Approximate values from a learned model for materials that may not exist (not first-principles results):

When tetragonal Y₈Zn₄Ga₉Sn₃Rh₁₆ (P-4m2) is calculated with ML-DFT-r2SCAN, the plasma energy ħω_p is 3.26 eV.
We ran ML-DFT-r2SCAN on orthorhombic Ta₃Cr₁₃ (Amm2) and found that its plasma energy ħω_p is 2.81 eV.